Surrogate-model predictions

wurtzite AlN (space group P63mc), Te on N's site next to interstitial K by ML-predicted HSE06 → binding energy of the complex (positive if bound) for p-type limit, E_F = E_v -0.9 eV
monoclinic Ga2O3, Ca–Ni complex (Ca_Ga–Ni_i) by surrogate HSE06 (remark: shallow levels aren't counted) → charge-state transition level (+2/+1) referenced to the VBM 0.19 eV